Estimates, from a fitted model

For each compound: ML-estimated static permittivity; ML-estimated room-temperature thermal conductivity [W/(m K)]
SnAl2SrH4O8, 9.4, 1.84
ZnHfO3, 20.2, 4.88
Na2EuI4, 6.9, 0.76
In6Ti9H2O28, 44.1, 2.53
ErB3O6, 8.7, 5.9
CuH4Ba2(BrO2)2, 7.8, 1.59
In2SrCa2O6, 17.6, 2.68
B2Lu2MoO13P2, 9.0, 3.79
Cu3K3I2O2F15, 5.9, 0.90
Li2Mn0.7Ru0.3O3, 14.8, 3.01
Ba5Nb2Sb2O15, 24.0, 1.51
Mo5Rb4H4S2O23, 7.6, 1.15
GdMgS3, 16.8, 1.60
In2Pd2O7, 15.8, 8.4